README: all listed values are machine-learned estimates of what the stated method would give and should not be cited as calculations or measurements. Some random noise has been added.

Within ML-estimated HSE06, the complex binding energy (sum of the two neutral formation energies minus that of the neutral pair) for substitutional C on the Si site directly beside a single Mn interstitial in Si comes to 1.0 eV.
Our ML-estimated HSE06 estimate of the neutral-interstitial binding energy for an interstitial Li atom trapped by the vacancy-centred P3V cluster in Si is 2.5 eV.
Using ML-estimated HSE06, we find that the neutral-pair binding energy (positive when the pair is more stable than its separate neutral parts) for monolayer MoSe2 with an extra O atom on the monolayer sitting right next to B substituting for Mo is 1.6 eV.
In the case of Sb on the Mo sublattice immediately neighbouring a single Be atom replacing Mo in MoS2 (P63/mmc), the pair stabilization energy (energy saved by combining two neutral defects into a neutral complex) from ML-estimated HSE06 is about 0.57 eV.
ML-estimated r2SCAN+rVV10 puts the work of separation (relaxed, with the impurity staying on whichever surface gives the lower energy) for an interface holding N at 0.35 monolayer coverage between Cu(111) and rock salt-type LiF(110) (remark: this method failed a lab check: a work of adhesion's change between two substrates) at 0.4 J/m².
The relaxed separation energy per unit area that ML-estimated r2SCAN+rVV10 assigns to the TiAl(101)/Hf-ended SrHfO3(101) (orthorhombic perovskite structure) junction incorporating 6.8 atoms/nm² of Zr (remark: this method failed a lab check: a work of adhesion's change between two substrates) is 2.47 J/m².
For a pair of adjacent defects in InGaAs2 (P-4m2) comprising Sc substituting for In and an empty Ga lattice site, the ML-estimated HSE06 pair dissociation energy (energy needed to split the neutral pair into isolated neutral defects) is 0.7 eV.
The short answer is that the ML-estimated HSE06 neutral-state binding energy for Re occupying one Ge site next to Mn occupying one Ge site in germanium is 1.80 eV.
In ML-estimated r2SCAN, the segregation energy per dopant atom associated with interstitial W at the Si(110) face beneath a layer of In (remark: an idealized interface) is -1.8 eV.
Based on ML-estimated r2SCAN+rVV10, the work of adhesion (energy per area to part the interface into relaxed surfaces, leaving the impurity where the energy is lower) for TiN(001) on Y2O3(110) (bixbyite structure) with N at a coverage of 0.11 ML where the two meet (remark: this method failed a lab check: a work of adhesion's change between two substrates) is estimated at 1.3 J/m2.
[ML-estimated HSE06] The binding energy (energy released when two neutral defects form a neutral pair) for O on the As sublattice immediately neighbouring a single Y atom replacing Ga in zinc-blende GaAs is about 1.69 eV.
With the ML-estimated r2SCAN+rVV10 functional, the separation energy per unit area (after relaxation, impurity kept on the side that minimizes the energy) for an overlayer of In(101) on Co2Si-type Ni2Si(210) with 4.0e14 atoms/cm² of B at the buried interface (remark: this method has passed no lab check, and failed one on pairs that react) works out to about 1.67 J/m².
Here the relaxed separation energy per unit area for the Mo(110)/BaO-ended cubic perovskite-type BaTiO3(001) interface with 6.3e14 atoms/cm² of Zr (remark: this method failed a lab check: a work of adhesion's change between two substrates) is given by ML-estimated r2SCAN+rVV10 as 1.6 J/m2.
According to ML-estimated HSE06, the pair binding strength (energy by which the neutral pair lies below its separate neutral constituents) for the Ga_Zn substitutional defect paired with the V_Se defect at nearest-neighbour distance in zinc-blende ZnSe equals about 1.17 eV.
Question: For the complex formed when an extra vanadium atom between lattice sites joins a monovacancy with two B substituted in its first shell in Ge (Fd-3m), what is the capture energy (drop in energy on adding one neutral interstitial to the neutral cluster) in ML-estimated HSE06? Answer: 4.15 eV.
At the ML-estimated r2SCAN+rVV10 level, the separation energy per unit area (after relaxation, impurity kept on the side that minimizes the energy) for a film of Ir(001) on Al2O3(100) (β-gallia structure) with 9.2 atoms/nm² of C at the interface (remark: this method failed a lab check: a work of adhesion's change between two substrates) is 0.6 J/m2.
With exchange and correlation described by ML-estimated HSE06, the defect binding energy (pair and separate parts all uncharged, positive means bound) for SiGe (F-43m) with the Li_i defect sitting right next to one H atom in place of a host Si atom is 1.7 eV.
Next is SiC (P63mc) with an extra Nb atom between lattice sites sitting right next to P occupying one C site (remark: all defects neutral), where ML-estimated HSE06 puts the defect-pair binding energy at 1.1 eV.
